Surrogate-model predictions

At the estimated HSE06 level, the Ba_Hf-La_Hf pair in monoclinic HfO2 shows a stabilization energy of the pair in Ba_Hf(-2) + La_Hf(-1) → Ba_Hf–La_Hf(-3) of -0.08 eV.

According to ML-predicted HSE06, Cl on the O sublattice immediately neighbouring Ga substituting for Al in θ-Al2O3 has a binding energy (positive if they attract) (between neutral defects) of 0.51 eV.

At the ML-estimated r2SCAN level, Mo interstitial, q = +4 in ZrO2 (P21/c) (monoclinic) shows a rate-limiting migration barrier of 2.29 eV.